Estimated by a model fitted to DFT

{"formula": "tetragonal tin(II) oxide", "sg": "P4/nmm", "case": "migration of the Pd interstitial, neutral charge state", "xc": "ML-r2SCAN", "migration barrier [eV]": 0.73}
{"formula": "quartz (silicon(IV) oxide)", "sg": "P3₂21", "case": "vacancy–C complex (Vac_O–Cᵢ)", "xc": "ML-predicted HSE06", "remark": "shallow levels aren't counted", "(+1/0) CTL above the VBM [eV]": 3.41}
{"formula": "rhombohedral LaAlO3", "sg": "R-3c", "case": "Ga on La's site next to S on O's site", "xc": "estimated HSE06", "remark": "shallow levels aren't counted", "(0/-2) CTL above the VBM [eV]": 4.65}
{"formula": "zinc monoxide (ZnO)", "case": "Na–Sc complex (Na_Zn–Sc_Zn)", "xc": "estimated HSE06", "binding energy of the complex (isolated defects minus complex) for neutral defects [eV]": 3.09}
{"formula": "2H-moly disulfide", "case": "vacancy–Cu complex (Vac_S–Cuᵢ)", "xc": "surrogate HSE06", "binding energy of the complex (isolated defects minus complex) for Vac_S′ + Cuᵢ• → (Vac_S-Cuᵢ)× [eV]": 1.44}
{"formula": "elemental silicon (Si)", "case": "P–Cr complex (P_Si–Crᵢ)", "xc": "ML-estimated HSE06", "binding energy of the complex (isolated defects minus complex) for neutral defects [eV]": 0.16}
{"formula": "gallium mononitride (GaN)", "case": "Ni–vacancy complex (Ni_Ga–Vac_N)", "xc": "ML-predicted HSE06", "binding energy of the complex (isolated defects minus complex) for Fermi level at the valence band maximum [eV]": 1.11}
{"formula": "4H-SiC", "sg": "P63mc", "case": "interstitial F next to interstitial N", "xc": "ML-predicted HSE06", "remark": "shallow levels aren't counted", "(0/-1) CTL above the VBM [eV]": 2.01}
{"formula": "tetragonal zirconium(IV) oxide", "sg": "P4₂/nmc", "case": "migration of the Au interstitial, 3+ charge state", "xc": "estimated r2SCAN", "migration barrier [eV]": 2.26}
{"formula": "aluminium nitride (AlN)", "case": "Mn–vacancy complex (Mn_Al–Vac_Al)", "xc": "estimated HSE06", "remark": "shallow levels aren't counted", "(+2/+1) CTL above the VBM [eV]": 0.55}
{"formula": "zinc-blende GaSb", "sg": "F-43m", "case": "Lu on Ga's site next to Mo on Ga's site", "xc": "ML-predicted HSE06", "binding energy of the complex (isolated defects minus complex) for Fermi level at the conduction band minimum [eV]": 0.09}
{"formula": "Al2O3", "sg": "C2/m", "case": "Sb migration by the interstitial mechanism, θ-phase, charge +1", "xc": "estimated HSE06", "migration barrier [eV]": 0.49}
{"formula": "bulk 2H-tungsten(IV) sulfide", "sg": "P6₃/mmc", "case": "migration of the Te interstitial, 2- charge state", "xc": "estimated r2SCAN", "migration barrier [eV]": 1.25}
{"formula": "o-hafnium(IV) oxide", "sg": "Pca2₁", "case": "F–Li complex (Fᵢ–Liᵢ)", "xc": "ML-estimated HSE06", "remark": "shallow levels aren't counted", "(0/-2) CTL above the VBM [eV]": 5.63}
{"formula": "zinc-blende GaP", "sg": "F-43m", "case": "Nb on Ga's site next to Ta on Ga's site", "xc": "surrogate HSE06", "binding energy of the complex (isolated defects minus complex) for Fermi level at the conduction band minimum [eV]": 0.4}
{"formula": "zinc-blende CdTe", "sg": "F-43m", "case": "Y on Cd's site next to a vacancy of Te", "xc": "estimated HSE06", "remark": "shallow levels aren't counted", "(+3/+1) CTL above the VBM [eV]": 0.68}
{"formula": "ordered Hf₀.₅Zr₀.₅O₂", "sg": "Pc", "case": "Al–W complex (Al_Hf–W_Hf), compositionally ordered alloy", "xc": "ML-HSE06", "remark": "shallow levels aren't counted", "(+2/+1) CTL above the VBM [eV]": 0.73}
{"formula": "α-quartz germanium(IV) oxide", "sg": "P3₁21", "case": "Ca–Sc complex (Ca_Ge–Sc_Ge)", "xc": "surrogate HSE06", "binding energy of the complex (isolated defects minus complex) for Ca_Ge′ + Sc_Ge′ → (Ca_Ge-Sc_Ge)′′ [eV]": 0.06}
{"formula": "β-gallium sesquioxide", "sg": "C2/m", "case": "In–P complex (In_Ga–P_O)", "xc": "ML-estimated HSE06", "binding energy of the complex (isolated defects minus complex) for In_Ga× + P_O• → (In_Ga-P_O)• [eV]": -0.05}
{"formula": "BAs", "sg": "F-43m", "case": "Mo migration by the vacancy mechanism, zinc-blende, on B's site, paired with a vacancy of B, charge -2", "xc": "ML-r2SCAN", "migration barrier [eV]": 3.65}
{"formula": "aluminium arsenide (AlAs)", "case": "Re–Ta complex (Re_Al–Ta_Al)", "xc": "ML-HSE06", "binding energy of the complex (isolated defects minus complex) for neutral defects [eV]": 0.44}
{"formula": "2H-WSe2", "sg": "P63/mmc", "case": "Mo on W's site next to Si on W's site", "xc": "surrogate HSE06", "binding energy of the complex (isolated defects minus complex) for Fermi level in the middle of the gap [eV]": -0.13}
{"formula": "hafnium(IV) silicate (HfSiO₄)", "sg": "I4₁/amd", "case": "Be–P complex (Be_Si–P_Hf)", "xc": "ML-predicted HSE06", "remark": "shallow levels aren't counted", "(+2/+1) CTL above the VBM [eV]": 0.37}
{"formula": "cubic calcium difluoride", "case": "Y–Co complex (Y_Ca–Coᵢ)", "xc": "estimated HSE06", "remark": "shallow levels aren't counted", "(+1/0) CTL above the VBM [eV]": 7.59}